Machine-learning estimates, not calculations

Crystal & Symmetry & Case & Method & Result \\
\hline
low quartz (SiO2) & - & Cd_Si–Al_Si center & ML-predicted hybrid DFT (HSE06) & binding energy (positive if they attract) (Fermi level at the conduction band's bottom) -2.02 eV \\
Ge & - & Sr_Ge–Al_Ge center & estimated hybrid DFT (HSE06) & binding energy (positive if they attract) (Al_Ge(-1) + Sr_Ge(+1) + h⁺ → Al_Ge–Sr_Ge(+1)) 0.93 eV \\
cubic CaF2 & - & Mn_i–Ti_Ca center & estimated hybrid DFT (HSE06) & binding energy (positive if they attract) (Ti_Ca(+2) + Mn_i(+2) → Ti_Ca–Mn_i(+4)) -0.91 eV \\
monoclinic ZrO2 & - & Y_Zr–Na_Zr center & ML-estimated hybrid DFT (HSE06) & binding energy (positive if they attract) (Na_Zr(-1) + Y_Zr(-1) → Na_Zr–Y_Zr(-2)) 0.18 eV \\
gallium phosphide (GaP) & - & Ta_Ga–Cd_Ga center & surrogate hybrid DFT (HSE06) & binding energy (positive if they attract) (Fermi level at mid-gap) 0.47 eV \\
quartz-type GeO2 & - & Mn_i–Hf_Ge center & ML-estimated hybrid DFT (HSE06) & binding energy (positive if they attract) (Fermi level at mid-gap) 0.27 eV \\
aluminum nitride (AlN) & - & Si_Al–Na_Al center & ML-predicted hybrid DFT (HSE06) & binding energy (positive if they attract) (Fermi level at mid-gap) 1.24 eV \\
beta-Si3N4 & - & Br_N–B_Si center & ML-hybrid DFT (HSE06) & binding energy (positive if they attract) (B_Si(-1) + Br_N(0) → B_Si–Br_N(-1)) 1.11 eV \\
3C-SiC & F-43m & Sc_C–In_Si center & ML-hybrid DFT (HSE06) & binding energy (positive if they attract) (Fermi level at the conduction band's bottom) -0.19 eV \\
2H-MoS2 & P6_3/mmc & Nb_Mo–Ga_Mo center & ML-predicted hybrid DFT (HSE06) & binding energy (positive if they attract) (between neutral defects) 0.16 eV \\
polar orthorhombic HfO2 & Pca2_1 & S_O–La_Hf center & estimated hybrid DFT (HSE06) & binding energy (positive if they attract) (Fermi level at mid-gap) 0.25 eV \\
cuprite Cu2O & - & V_Cu–Zn_Cu center & surrogate hybrid DFT (HSE06) & binding energy (positive if they attract) (between neutral defects) 2.36 eV \\